According to ML-r2SCAN on a learned potential's paths, barium diffusing interstitially in Ba2Ti19Ga5SnAu5 [P23] (path: the easiest) has a migration barrier of 0.7 eV.